Learned estimates of DFT results for known or invented materials (not calculations):

[ML-r2SCAN+rVV10 shifted to the HSE06 gap] tetragonal Ge₂As₄SiS₁₀ in P4₂/mbc: ordinary index no at 589 nm (E ⊥ c) = 2.79
[ML-r2SCAN+rVV10 shifted to the HSE06 gap] tetragonal S₂RuO₅ in P4mm: ordinary index no at 589 nm (E ⊥ c) = 2.16
[ML-r2SCAN shifted to the HSE06 gap] tetragonal Sn₃Ti₄ZrO₁₆ in I4₁/a: ordinary index no at 589 nm (E ⊥ c) = 2.26
[ML-r2SCAN+U shifted to the HSE06 gap] trigonal Ge₂V₄O₉ in P3̄c1: ordinary index no at 589 nm (E ⊥ c) = 2.26
[ML-r2SCAN shifted to the HSE06 gap] hexagonal magnesium carbodiimide (MgCN₂) in P6₃/mmc: ordinary index no at 589 nm (E ⊥ c) = 1.61
[ML-r2SCAN shifted to the HSE06 gap] trigonal KAsMoO₆ in P312: ordinary index no at 589 nm (E ⊥ c) = 2.18
[ML-r2SCAN+rVV10 shifted to the HSE06 gap] Cs2Hf(BO3)2 in R-3m: ordinary index no at 589 nm (E ⊥ c) = 1.80
[ML-r2SCAN+rVV10 shifted to the HSE06 gap] trigonal PaCsRbCl₆ in P3̄1c: ordinary index no at 589 nm (E ⊥ c) = 1.61
[ML-r2SCAN shifted to the HSE06 gap] tetragonal MoK₃F₈ in I4̄2m: ordinary index no at 589 nm (E ⊥ c) = 1.55
[ML-r2SCAN shifted to the HSE06 gap] rhombohedral yttrium sesquisulfide (Y₂S₃) in R3̄: ordinary index no at 589 nm (E ⊥ c) = 2.43
[ML-r2SCAN+U+rVV10 shifted to the HSE06 gap] tetragonal UFr₂Br₂Cl₄ in I4/mmm: ordinary index no at 589 nm (E ⊥ c) = 1.74
[ML-r2SCAN shifted to the HSE06 gap] tetragonal SrCs₂SbH in P4/mmm: ordinary index no at 589 nm (E ⊥ c) = 2.95
[ML-r2SCAN shifted to the HSE06 gap] tetragonal Lu₂Ba₃O₅Te in I4₁: ordinary index no at 589 nm (E ⊥ c) = 2.23
[ML-r2SCAN shifted to the HSE06 gap] tetragonal ZrCu₂Ga₂O₄S₂ in I4/mmm: ordinary index no at 589 nm (E ⊥ c) = 2.68
[ML-r2SCAN shifted to the HSE06 gap] KBaNpS4 in I4mm: ordinary index no at 589 nm (E ⊥ c) = 2.73
[ML-r2SCAN shifted to the HSE06 gap with spin–orbit coupling] trigonal BiPbRbCl₆ in P312: ordinary index no at 589 nm (E ⊥ c) = 1.96